Values estimated by a neural network for known or invented materials (not simulated directly)

Task: estimate the ML-r2SCAN result for hexagonal TiBeSi (space group P6_3/mmc, #194).
Answer: phonon-limited resistivity at 300 K 14.0 μΩ cm